Surrogate-model predictions

Compound & Space group & System & Theory & Remark & Result \\
\hline
monoclinic HfO2 & P21/c & one Be atom in place of a host Hf atom as a nearest neighbour of Ti substituting for Hf & surrogate HSE06 & - & binding energy for Be_Hf(-2) + Ti_Hf(-2) → Be_Hf–Ti_Hf(-4) -0.53 eV \\
C & Fd-3m & nearest-neighbour pair of the Si_C substitutional defect and Sn substituting for C & ML-estimated HSE06 & shallow levels aren't counted & thermodynamic charge transition level (+1/0) from the valence band 1.18 eV \\
4H-SiC & - & Be atom occupying a Si site paired with Cl in place of one Si atom & ML-predicted HSE06 & - & fixed-charge binding energy (q = -1) 1.51 eV \\
Ga2O3 & C2/m & interstitial B in the -1 charge state, β-phase & estimated r2SCAN & - & migration enthalpy 1.6 eV \\
wurtzite BeO & P63mc & Fe atom at an interstitial site beside the Be vacancy & surrogate HSE06 & shallow levels aren't counted & thermodynamic -2/-4 level above the valence band 9.48 eV \\
α-Al2O3 & R-3c & Hf on Al's site next to interstitial vanadium (V, which isn't a vacancy) & estimated hybrid DFT (HSE06) & shallow levels aren't counted & transition level ε(2+/+) measured from the VBM 5.27 eV \\
wurtzite GaN & - & nearest-neighbor pair of Re at a Ga site and Cd at a Ga site & ML-HSE06 & - & stabilization energy of the pair in Cd_Ga(-1) + Re_Ga(+3) → Cd_Ga–Re_Ga(+2) 1.45 eV \\
alpha-quartz SiO2 & P3221 & interstitial copper paired with a copper atom at an interstitial site & surrogate HSE06 & - & binding energy (attraction positive) for Cu_i(-1) + Cu_i(+1) → Cu_i–Cu_i(0) 2.58 eV \\
c-Si & - & Fe interstitial next to a Fe interstitial & ML-estimated HSE06 & - & reaction energy gain for Fe_i(0) + Fe_i(0) → Fe_i–Fe_i(0) 0.35 eV \\
tetragonal SrTiO3 & - & Cd on Sr's site next to Li on Sr's site & surrogate HSE06 & - & binding energy (positive if they attract) (Fermi level at mid-gap) -0.06 eV \\
monoclinic ZrO2 & - & interstitially diffusing S carrying total charge 0 & ML-predicted r2SCAN & - & rate-limiting migration barrier 1.66 eV \\
ceria (CeO2) & Fm-3m & Ga on Ce's site next to Sc on Ce's site & ML-estimated HSE06 & shallow levels aren't counted & transition level below conduction band (+1/0) 2.69 eV \\
CoSi2 & Fm-3m & Ni hopping via vacancies, fluorite-type, on Si's site, paired with a vacancy of Si & ML-r2SCAN & - & hopping barrier for long-range diffusion 1.77 eV \\
zinc-blende GaSb & - & P_Ga-V_Ga complex & ML-estimated HSE06 & - & binding energy for P_Ga(+2) + v_Ga(-3) → P_Ga–v_Ga(-1) 1.34 eV \\
B4 ZnO & - & strontium at a zinc site next to titanium substituting for zinc & ML-HSE06 & - & Fermi-level-dependent binding energy at the valence band's top 0.17 eV \\
β-Si3N4 & P63/m & nearest-neighbour pair of substitutional Hf on the Si site and a single Li atom replacing Si & ML-predicted HSE06 & shallow levels aren't counted & thermodynamic -1/-2 level above the valence band 2.17 eV \\